* KLuMgS₃ (space group Cmcm), (010)-oriented surface: ML-DFT-r2SCAN ionization potential 3.86 eV
* FrLi₂As (space group Pmmn), (111)-oriented surface: ML-DFT-r2SCAN ionization potential 2.66 eV
* CuGaBPO₆ (space group Cc), (100)-oriented surface: ML-DFT-r2SCAN ionization potential 5.38 eV
* TiTaV2O9I (space group P4/n), (001) surface: ML-r²SCAN+rVV10 ionization potential 7.09 eV
* CuCo₃(PO₄)₄ (space group Pm), (011)-oriented surface: ML-r²SCAN+U ionization potential 8.21 eV
* MgAl₂PbN₄ (space group I4̄2m), (102)-oriented surface: ML-r²SCAN+rVV10 ionization potential 5.19 eV
* Sr₁₄Mg₁₆Sb₁₄SeS₈ (space group R3m), (112̄0)-oriented surface: ML-r²SCAN+rVV10 ionization potential 3.81 eV
* In₃ZrF₇ (space group P1), (11̄0)-oriented surface: ML-r²SCAN+rVV10 ionization potential 5.26 eV